Estimates for ideal, clean interfaces

| Crystal | Functional | Remark | Result |
|---|---|---|---|
| YSi(010)/ZrGe2(021) | ML-r2SCAN+rVV10 | - | work per unit area to separate the interface into two free surfaces 2.07 J m-2 |
| MnF2(100)/TeO3(0001) | ML-r2SCAN+rVV10 | - | work per unit area to separate the interface into two free surfaces 1.04 J m-2 |
| YGa2(0001)/NbGa3(112) | ML-r2SCAN+rVV10 | - | work per unit area to separate the interface into two free surfaces 2.63 J m-2 |
| ThOTe(001)/tetragonal GeO2(100) | ML-r2SCAN+rVV10 | - | work per unit area to separate the interface into two free surfaces 0.25 J m-2 |
| Hf(0001)/CsBr(110) | ML-r2SCAN+rVV10 | this method failed a lab check: work of separation | work per unit area to separate the interface into two free surfaces 0.59 J m-2 |
| interface between Sc(0001) and FeSi-type CoSi(001) | ML-r2SCAN+rVV10 | this method has passed no lab check, and failed one on pairs that react | reversible work per unit area to separate the interface into two free surfaces 3.93 J m-2 |
| P63mc CdBr2(0001) on Pnma BaCu2Se2(101) | ML-r2SCAN+rVV10 | - | work per unit area to separate the interface into two free surfaces 0.36 J m-2 |
| interface between Ba(110) and spinel-type MgGa2O4(001) | ML-r2SCAN+rVV10 | this method failed a lab check: a work of adhesion's change between two substrates | reversible work per unit area to separate the interface into two free surfaces 1.17 J m-2 |
| interface between Pd(111) and TaN-terminated TaN(0001) (ε-TaN type) | ML-r2SCAN+rVV10 | this method has passed no lab check, and failed one on pairs that react | reversible work per unit area to separate the interface into two free surfaces 2.49 J m-2 |
| Al(001) on Ti5Si3(10−10) (Mn5Si3 structure) | ML-r2SCAN+rVV10 | this method has passed no lab check, and failed one on pairs that react | reversible work per unit area to separate the interface into two free surfaces 2.81 J m-2 |
| TaSe3(001)/CaCrO4(101) | ML-r2SCAN+rVV10 | this method failed a lab check: work of separation | work per unit area to separate the interface into two free surfaces 0.33 J m-2 |
| CuAu3(110)/Ti(10-11) | ML-r2SCAN+rVV10 | - | work per unit area to separate the interface into two free surfaces 4.19 J m-2 |
| YSi(111)/Fe(111) | ML-r2SCAN+rVV10 | - | work per unit area to separate the interface into two free surfaces 3.14 J m-2 |
| I4/mmm ZrH2(101) on I-42d AgGaTe2(110) | ML-r2SCAN+rVV10 | this method failed a lab check: work of separation | work per unit area to separate the interface into two free surfaces 1.09 J m-2 |
| ZrB12(110)/ferroelectric orthorhombic ZrO2(110) | ML-r2SCAN+rVV10 | this method failed a lab check: work of separation | work per unit area to separate the interface into two free surfaces 2.87 J m-2 |
| bcc W(110)/MnPt(110) | ML-r2SCAN+rVV10 | - | work per unit area to separate the interface into two free surfaces 4.65 J m-2 |
| Cmcm LaRh(010) on Fd-3m MgAl2O4(100) | ML-r2SCAN+rVV10 | this method failed a lab check: work of separation | work per unit area to separate the interface into two free surfaces 2.21 J m-2 |
| HfB2(11-20)/PdSi(011) | ML-r2SCAN+rVV10 | - | work per unit area to separate the interface into two free surfaces 3.91 J m-2 |
| P63mc ZnO(10-10) on P42/mnm ZnF2(110) | ML-r2SCAN+rVV10 | - | work per unit area to separate the interface into two free surfaces 0.92 J m-2 |
| Be(0001) on NbB(111) (CrB structure) | ML-r2SCAN+rVV10 | this method has passed no lab check, and failed one on pairs that react | reversible work per unit area to separate the interface into two free surfaces 3.67 J m-2 |
| ScTaO4(110)/CdP2(100) | ML-r2SCAN+rVV10 | - | work per unit area to separate the interface into two free surfaces 0.5 J m-2 |
| Ni3P(110)/YZn(110) | ML-r2SCAN+rVV10 | - | work per unit area to separate the interface into two free surfaces 2.97 J m-2 |
| YSF(0001)/hexagonal CdS(0001)B | ML-r2SCAN+rVV10 | - | work per unit area to separate the interface into two free surfaces 0.94 J m-2 |
| La2O2Se(0001)/MgI2(0001) | ML-r2SCAN+rVV10 | - | work per unit area to separate the interface into two free surfaces 0.33 J m-2 |
| Bi(0001)/CuAlS2(110) | ML-r2SCAN+rVV10 | this method failed a lab check: work of separation | work per unit area to separate the interface into two free surfaces 0.35 J m-2 |
| P63mc CdS(0001)A on P-3m1 SrZn2P2(0001) | ML-r2SCAN+rVV10 | - | work per unit area to separate the interface into two free surfaces 0.73 J m-2 |
| Im-3m Ta(110) on P4/mbm YB4(100) | ML-r2SCAN+rVV10 | - | work per unit area to separate the interface into two free surfaces 3.13 J m-2 |
| interface between Ru(0001) and spinel-type ZnAl2O4(001) | ML-r2SCAN+rVV10 | this method failed a lab check: a work of adhesion's change between two substrates | reversible work per unit area to separate the interface into two free surfaces 1.26 J m-2 |
| BaHfN2(001)/Sr2In2O5(100) | ML-r2SCAN+rVV10 | - | work per unit area to separate the interface into two free surfaces 2.05 J m-2 |
| IrF3(10-14)/MgS(100) | ML-r2SCAN+rVV10 | - | work per unit area to separate the interface into two free surfaces 2.27 J m-2 |
| TaSi2(0001)/ThTe(111) | ML-r2SCAN+rVV10 | - | work per unit area to separate the interface into two free surfaces 2.59 J m-2 |
| Dy(0001)/PtSe2(0001) | ML-r2SCAN+rVV10 | - | work per unit area to separate the interface into two free surfaces 2.51 J m-2 |